Surrogate-model predictions

With estimated r2SCAN+rVV10, we obtain for Al(110) [Fm-3m]/RhTe(10-10) [P6_3/mmc] a W_sep of 1.67 J/m^2.

With estimated r2SCAN+rVV10, we obtain for Ti8C5(0001) [R-3m]/Fe3C(010) [Pnma] a W_sep of 4.77 J/m^2.

Calculations on AgScSe2(10-12) [P-3m1]/Ga2O3(01-12) [R-3c] with estimated r2SCAN+rVV10 yield a W_sep of 1.01 J/m^2.

With estimated r2SCAN+rVV10, we obtain for Cd2GeAs4(001) [Pnma]/AlN(11-20) [P6_3mc] a W_sep of 0.73 J/m^2.

Calculations on HoS(100) [Fm-3m]/NdTe(100) [Fm-3m] with estimated r2SCAN+rVV10 yield a W_sep of 0.86 J/m^2.

With estimated r2SCAN+rVV10, we obtain for Mo2C(101) [Pbcn]/Mg(10-11) [P6_3/mmc] a W_sep of 2.88 J/m^2.

With estimated r2SCAN+rVV10, we obtain for Mo(110)/fluorite-type BaF2(111) (remark: this method failed a lab check: a work of adhesion's change between two substrates) a W_sep of 0.67 J/m^2.

With estimated r2SCAN+rVV10, we obtain for YSi2(001) [I4_1/amd]/TiN(100) [Fm-3m] a W_sep of 1.28 J/m^2.

With estimated r2SCAN+rVV10, we obtain for Sb(0001)/rutile-type SnO2(101) (remark: this method failed a lab check: a work of adhesion's change between two substrates) a W_sep of 0.64 J/m^2.

Calculations on ScNi2(111) [Fd-3m]/Ge2As2Te5(0001) [P-3m1] with estimated r2SCAN+rVV10 (remark: this method failed a lab check: work of separation) yield a W_sep of 2.55 J/m^2.

Calculations on GaAs(100) [F-43m]/Si(100) [Fd-3m] with estimated r2SCAN+rVV10 yield a W_sep of 2.29 J/m^2.

Calculations on Bi3Se4(0001) [R-3m]/CaF2(111) [Fm-3m] with estimated r2SCAN+rVV10 (remark: this method failed a lab check: work of separation) yield a W_sep of 0.21 J/m^2.

With estimated r2SCAN+rVV10, we obtain for Pt6Si5(001) [P2_1/m]/CaO2H2(0001) [P-3m1] (remark: this method failed a lab check: work of separation) a W_sep of 0.51 J/m^2.

Calculations on Nb(110) [Im-3m]/MoS2(0001) [P6_3/mmc] with estimated r2SCAN+rVV10 (remark: this method failed a lab check: work of separation) yield a W_sep of 1.77 J/m^2.

With estimated r2SCAN+rVV10, we obtain for BaTiO3(110) [P4mm]/AlP(110) [F-43m] a W_sep of 1.83 J/m^2.

Calculations on Re(0001) [P6_3/mmc]/CdSnAs2(110) [I-42d] with estimated r2SCAN+rVV10 (remark: this method failed a lab check: work of separation) yield a W_sep of 2.56 J/m^2.

Calculations on Ni(001) on Mo2B(101) (CuAl2 structure) with estimated r2SCAN+rVV10 (remark: this method has passed no lab check, and failed one on pairs that react) yield a W_sep of 4.72 J/m^2.

With estimated r2SCAN+rVV10, we obtain for Re(10-10) [P6_3/mmc]/CsF(100) [Fm-3m] (remark: this method failed a lab check: work of separation) a W_sep of 0.55 J/m^2.

With estimated r2SCAN+rVV10, we obtain for NbN(10-10) [P-6m2]/Ga2Te5(121) [I4/m] (remark: this method failed a lab check: work of separation) a W_sep of 0.64 J/m^2.

With estimated r2SCAN+rVV10, we obtain for Pd2B(101) [Pnnm]/ThRh3(111) [Pm-3m] a W_sep of 4.12 J/m^2.

Calculations on NaCl(100) [Fm-3m]/SmSI(0001) [R-3m] with estimated r2SCAN+rVV10 yield a W_sep of 0.18 J/m^2.

Calculations on TaN(10-10) [P-6m2]/V(100) [Im-3m] with estimated r2SCAN+rVV10 yield a W_sep of 4.72 J/m^2.

Calculations on Ca3VN3(010) [Cmcm]/Ba2TiSi2O8(100) [P4bm] with estimated r2SCAN+rVV10 yield a W_sep of 1.28 J/m^2.

With estimated r2SCAN+rVV10, we obtain for LuVO4(100) [I4_1/amd]/CaSO4(001) [Cmcm] a W_sep of 0.51 J/m^2.